Output of a DFT surrogate:

Calculations on a Sb-on-Sn substitution in TiSn$_{7}$O$_{16}$ in Immm with ML-r2SCAN with HSE06 band edges (remark: further charges may be stable) yield a (1+/0) donor level above the valence band of 2.97 eV.
Calculations on Te on F's site in GaF3 in Cmcm with ML-HSE (remark: further charges may be stable) yield a (1+/0) donor level above the valence band of 4.02 eV.
With ML-r2SCAN with HSE06 band edges, we obtain for a F-on-O substitution in LaCuOSe (lanthanum copper oxyselenide) in P4/nmm (remark: further charges may be stable) a (1+/0) donor level above the valence band of 2.62 eV.
With ML-DD-RSH-CAM, we obtain for an In-on-Cd substitution in HgCd$_{2}$Se$_{3}$ in Cc (remark: further charges may be stable) a (1+/0) donor level above the valence band of 1.29 eV.
With ML-r2SCAN with HSE06 band edges, we obtain for a Ti-on-Ta substitution in Ta$_{3}$O$_{6}$N in Cc (remark: further charges may be stable) a (1+/0) donor level above the valence band of 0.55 eV.
Calculations on interstitial S in HgCdS2 in P-4m2 with ML-r2SCAN with HSE06 band edges (remark: further charges may be stable) yield a (1+/0) donor level above the valence band of 0.62 eV.
Calculations on a Ca-on-O antisite in Ca$_{2}$OCl$_{2}$ in P2$_{1}$/c with ML-DD-RSH-CAM (remark: further charges may be stable) yield a (1+/0) donor level above the valence band of 5.64 eV.
With ML-HSE, we obtain for a Cl-on-O substitution in CaY$_{2}$O$_{4}$ in Pnma (remark: further charges may be stable) a (1+/0) donor level above the valence band of 5.12 eV.
Calculations on an O vacancy defect in Sr$_{3}$TaAs$_{3}$O in Pnma with ML-HSE (remark: further charges may be stable) yield a (1+/0) donor level above the valence band of 0.93 eV.
Calculations on a Se-on-Cd antisite in CdHg$_{2}$Se$_{3}$ in Cc with ML-r2SCAN with HSE06 band edges (remark: further charges may be stable) yield a (1+/0) donor level above the valence band of 0.23 eV.
With ML-HSE, we obtain for the Au self-interstitial in SrAu$_{2}$Se$_{2}$ in I4$_{1}$/amd (remark: further charges may be stable) a (1+/0) donor level above the valence band of 1.70 eV.
Calculations on interstitial O in LaSb3O9 in Cmcm with ML-HSE (remark: further charges may be stable) yield a (1+/0) donor level above the valence band of 1.60 eV.
With ML-r2SCAN with HSE06 band edges, we obtain for interstitial H in Sr2MgWO6 in I4/m (remark: further charges may be stable) a (1+/0) donor level above the valence band of 3.74 eV.
With ML-HSE, we obtain for a Ba-on-K substitution in K$_{2}$AgSb in Cmcm (remark: further charges may be stable) a (1+/0) donor level above the valence band of 1.65 eV.
With ML-HSE, we obtain for a F-on-S substitution in Nd$_{10}$S$_{19}$ in P4$_{2}$/n (remark: further charges may be stable; 4f levels left out) a (1+/0) donor level above the valence band of 1.19 eV.
Calculations on Ho on Al's site in AlF3 in Cmcm with ML-r2SCAN with HSE06 band edges (remark: further charges may be stable; 4f levels left out) yield a (1+/0) donor level above the valence band of 2.25 eV.
With ML-HSE, we obtain for a Co-on-Sc substitution in Sc$_{2}$Se$_{3}$ (scandium sesquiselenide) in Fddd (remark: further charges may be stable) a (1+/0) donor level above the valence band of 0.01 eV.
With ML-DD-RSH-CAM, we obtain for interstitial H in Na2TiMoO6 in P-31c (remark: further charges may be stable) a (1+/0) donor level above the valence band of 3.97 eV.
With ML-HSE, we obtain for a Ba-on-Cs substitution in CsOH·3H$_{2}$O in P2$_{1}$/c (remark: further charges may be stable) a (1+/0) donor level above the valence band of 6.40 eV.
With ML-DD-RSH-CAM, we obtain for N on O's site in GaPO4 in P3121 (remark: further charges may be stable) a (1+/0) donor level above the valence band of 3.16 eV.
With ML-r2SCAN with HSE06 band edges, we obtain for F on O's site in ClOF in C2 (remark: further charges may be stable) a (1+/0) donor level above the valence band of 1.11 eV.
Calculations on a Re-on-S substitution in SnS$_{2}$ (tin(IV) sulfide) in P$\bar{3}$m1 with ML-HSE (remark: further charges may be stable) yield a (1+/0) donor level above the valence band of 1.48 eV.
With ML-r²SCAN, we obtain for a Mg-on-Al substitution in AlN (aluminium nitride) in P6$_{3}$mc (remark: further charges may be stable) a (1+/0) donor level above the valence band of 0.07 eV.
With ML-r2SCAN+rVV10 with HSE06 band edges, we obtain for a P-on-S substitution in RaGeS$_{3}$ in P2$_{1}$/c (remark: further charges may be stable) a (1+/0) donor level above the valence band of 1.21 eV.
Calculations on the O self-interstitial in Fe$_{2}$TiO$_{5}$ (iron(III) titanate) in Pnma with ML-HSE (remark: further charges may be stable) yield a (1+/0) donor level above the valence band of 1.22 eV.
With ML-r2SCAN with HSE06 band edges, we obtain for a Zr-on-Y substitution in Ba$_{3}$Y$_{2}$O$_{6}$ in I4/mmm (remark: further charges may be stable) a (1+/0) donor level above the valence band of 3.55 eV.
With ML-HSE, we obtain for a Li-on-Mg substitution in Mg$_{3}$Al$_{2}$Si$_{3}$O$_{12}$ in Ia$\bar{3}$d (remark: further charges may be stable) a (1+/0) donor level above the valence band of 0.12 eV.
Calculations on a Cl-on-O substitution in BaMg$_{3}$(CO$_{3}$)$_{4}$ in R32 with ML-r2SCAN with HSE06 band edges (remark: further charges may be stable) yield a (1+/0) donor level above the valence band of 4.02 eV.
With ML-r2SCAN with HSE06 band edges, we obtain for a Cl-on-O substitution in Li$_{4}$GeO$_{4}$ (lithium orthogermanate) in Cmcm (remark: further charges may be stable) a (1+/0) donor level above the valence band of 4.57 eV.
Calculations on a La-on-Ba substitution in BaZnO$_{2}$ (barium zinc oxide) in P3$_{1}$21 with ML-DD-RSH-CAM (remark: further charges may be stable) yield a (1+/0) donor level above the valence band of 5.41 eV.
Calculations on a Hf vacancy defect in Ag$_{2}$ZnHfSe$_{4}$ in I$\bar{4}$ with ML-r2SCAN with HSE06 band edges (remark: further charges may be stable) yield a (1+/0) donor level above the valence band of 0.41 eV.
With ML-HSE, we obtain for the point defect V(C) in Al1 C4 Ga1 N2 Si4 in P31m (remark: further charges may be stable) a (1+/0) donor level above the valence band of 1.87 eV.